Machine-learned estimates follow: all values approximate what the named method would give, and none is a calculation or measurement. Some random noise has been added.

We report the ML-estimated HSE06 total cluster binding energy for a vacant site bordered by one P and one Zn in substitutional positions in silicon (remark: all defects neutral) as about 3.28 eV.
ML-estimated HSE06 binding energy for the Nb_i defect directly beside a single Pt interstitial in SiGe, ordered as zinc blende (the real alloy is random) (remark: all defects neutral): 1.2 eV.
If ML-estimated HSE06 is used for Hf at a site normally held by Si paired with S at an interstitial site at nearest-neighbour distance in SiGe, ordered as zinc blende (the real alloy is random), the resulting pair stabilization energy (energy saved by combining two neutral defects into a neutral complex) is about 1.5 eV.
If you need the pairing energy (isolated neutral defects minus neutral pair, positive if bound) for the O_Ge substitutional defect in the first coordination shell of the H_i defect in germanium, ML-estimated HSE06 gives about 2.2 eV.
For a system consisting of Se at a site normally held by Si and substitutional W on the Si site on neighbouring sites in silicon, the ML-estimated HSE06 complex binding energy (sum of the two neutral formation energies minus that of the neutral pair) is about 1.9 eV.
The ML-estimated HSE06 number for the neutral-pair binding energy of a defect pair in SiGe, ordered as zinc blende (the real alloy is random) with interstitial F next to one Cu atom in an interstitial position is 1.0 eV.
Density functional theory with ML-estimated HSE06 puts the pairwise binding energy for a complex of a single Bi atom replacing Ge and substitutional Se on the Ge site at nearest-neighbour separation in SiGe, ordered as zinc blende (the real alloy is random) (remark: all defects neutral) at -0.1 eV.
Within ML-estimated HSE06, the stepwise interstitial binding energy for the defect in Ge made by adding a single W interstitial to the vacancy-dopant cluster Zn4V (remark: all defects neutral) comes to 2.6 eV.
For a complex of the Sn-on-Ge substitution and substitutional Co at nearest-neighbour separation in Ge, ML-estimated HSE06 gives the pair binding energy (neutral charge states, negative if unbound) as 0.2 eV.
When Na on a host lattice site directly beside the Br-on-Si substitution in Si (Fd-3m) (remark: all defects neutral) is treated with ML-estimated HSE06, the pairwise binding energy is 3.2 eV.
Entry for the Pd-on-Ge substitution and Na on the Si sublattice side by side in SiGe: ML-estimated HSE06 pair binding energy (energy of the isolated neutral defects minus that of the neutral pair) = about 1.7 eV.
In this work, the capture energy (drop in energy on adding one neutral interstitial to the neutral cluster) for the Sb3V cluster in germanium after capturing the Ni interstitial at the ML-estimated HSE06 level is about 1.9 eV.
The ML-estimated HSE06 value of the binding energy (energy released when two neutral defects form a neutral pair) for O at an interstitial site and Br on the Si sublattice side by side in Si (Fd-3m) is about 1.47 eV.
If you need the pair binding energy (energy of the isolated neutral defects minus that of the neutral pair) for a single Pd interstitial and an interstitial N atom in adjacent positions in the silicon lattice, ML-estimated HSE06 gives about 1.5 eV.
Next is SiGe, ordered as zinc blende (the real alloy is random) containing Y substituting for Ge and Ag on the Si sublattice as nearest neighbours, where ML-estimated HSE06 puts the pair dissociation energy (energy needed to split the neutral pair into isolated neutral defects) at 2.03 eV.
With the ML-estimated HSE06 functional, the pair binding energy (neutral charge states, negative if unbound) for Si (Fd-3m) with La on the Si sublattice sitting right next to one Te atom in place of a host Si atom works out to about 2.8 eV.
